Q: What does ML-r2SCAN+U give for Ag3 Co1 N6 O12 (space group Fm-3)?
A: The specific isochoric heat capacity cv at T = 298 K is 0.561 J/g·K.

Task: estimate the ML-r2SCAN result for La1 Ni4 Te1 (space group Cmmm).
Answer: elastic tensor component C11 176 GPa

Q: What does ML-r2SCAN+rVV10 give for Al1 Bi2 Cl1 S4 (space group C2/m)?
A: The electron DOS mass mde is 0.65 mₑ.

Q: What does ML-r2SCAN+rVV10 give for Ti(0001) on top of W-terminated W2B(001)?
A: The interfacial distance is 2.17 Å.

Q: What does ML-r2SCAN give for Ca3 In1 Pt8 (space group R3m)?
A: The formation energy per atom including spin-orbit coupling is -0.83 eV atom⁻¹.

Q: What does ML-r2SCAN give for As1 Bi3 Cu4 La2 (space group P4mm)?
A: The spectral width of the indefinite-permittivity range is 0.000 eV.

Task: estimate the ML-r2SCAN result for Gd1 Ni3 O7 Sr2 (space group Pmmm).
Answer: largest atomic magnetic moment 7.1 μB

Q: What does ML-r2SCAN give for Ag1 Pt1 Y2 (space group P21/m)?
A: The lowest volume plasmon energy Ep is 12.0 eV.

Task: estimate the ML-r2SCAN result for Zr4PuN2 (space group Cmcm).
Answer: electronic DOS at the Fermi energy 0.579 per eV per atom

Task: estimate the ML-r2SCAN result for As5 Ir6 Y2 (space group I4/mmm).
Answer: visible transmittance T_vis at a film thickness of 10 nm 25.7 %

Q: What does ML-r2SCAN give for Cu1 Ga1 Rh2 (space group P4/mmm)?
A: The ε2 at 633 nm is 18.7.

Task: estimate the ML-r2SCAN+rVV10 shifted to the HSE06 gap result for Cs1 Ge1 S4 Y1 (space group P21).
Answer: n(0) 2.15

Q: What does ML-r2SCAN+rVV10 and r2SCAN give for As1 In5 P4 (space group I-4)?
A: The largest piezoelectric shear constant d is 0.94 pC/N.

Q: What does ML-r2SCAN give for C3 Sc3 Zr1 (space group I-43m)?
A: The negative of the ratio of the real to the imaginary part of the permittivity at 633 nm is 0.03.

Q: What does ML-r2SCAN give for Mn8 Nb3 Rh1 (space group P3m1)?
A: The spectral width of the indefinite-permittivity range is 0.000 eV.

Q: What does ML-r2SCAN give for Ir1 Ru4 Sc5 (space group P4/mmm)?
A: The ρλ figure of merit along the worst transport axis is 9.4 ×10⁻¹⁶ Ω m².

Task: estimate the ML-r2SCAN result for In1 La2 Pd4 Sb3 (space group P-4m2).
Answer: reflectance at 650 nm 47.7 %

Task: estimate the ML-HSE06 result for I2 Ir1 (space group P21/m).
Answer: estimated direct band gap 1.77 eV

Q: What does ML-r2SCAN give for Ba4 Bi1 C2 Zn1 (space group P-6m2)?
A: The elastic tensor component C13 is 8 GPa.

Task: estimate the ML-HSE06 result for Ca18 Ge3 Nb2 O29 (space group Pm).
Answer: estimated direct band gap 4.55 eV

Q: What does ML-r2SCAN+rVV10 give for Y5Rh2P2 (space group Cmce)?
A: The elastic tensor component C33 is 128 GPa.

Q: What does ML-r2SCAN give for Ba1 Hg2 Mg5 (space group P2/m)?
A: The average interband ε₂ between 800 and 2500 nm is 39.6.

Task: estimate the ML-r2SCAN shifted to the HSE06 gap result for Al2 H1 N1 Te1 (space group I-4m2).
Answer: direct optical absorption coefficient α at λ = 589 nm 0.1 per μm

Q: What does ML-r2SCAN give for a (301)-oriented surface of Au2 O16 S4 Sr1 (space group C2/m) (from the bulk band edges)?
A: The electron affinity χ is 6.32 eV.